# Values estimated by a neural network (not first-principles results)

Task: estimate the ML-r²SCAN result for amorphous 65.5GeO2-17Ta2O5-17.5SrO (mol%) (remark: a learned potential made the glass).
Answer: formation energy -2.5 eV atom⁻¹

Task: estimate the ML-r²SCAN+D3 result for amorphous Ge23Sb20Se57 (remark: a learned potential made the glass).
Answer: formation energy -0.2 eV atom⁻¹

Q: What does ML-r²SCAN give for amorphous 29Sc2O3-37.4GeO2-33.5MgO (mol%) (remark: a learned potential made the glass)?
A: The formation energy is -3.0 eV atom⁻¹.

Q: What does ML-r²SCAN+D3 give for a-In17Ge6Si77 (remark: a learned potential made the glass)?
A: The formation energy is -0.4 eV atom⁻¹.

Task: estimate the ML-r²SCAN+D3 result for a-Ga15Ge11Te74 (remark: a learned potential made the glass).
Answer: formation energy 0.0 eV atom⁻¹

Q: What does ML-r²SCAN give for amorphous 75MgO-18TiO2-7SiO2 (mol%) (remark: a learned potential made the glass)?
A: The formation energy is -2.9 eV atom⁻¹.

Q: What does ML-r²SCAN+D3 give for amorphous As28Ge48Te24 (remark: a learned potential made the glass)?
A: The formation energy is 0.1 eV atom⁻¹.

Q: What does ML-r²SCAN give for amorphous 84.3MgO·8.1Al2O3·7.6SiO2 (remark: a learned potential made the glass)?
A: The formation energy is -2.9 eV atom⁻¹.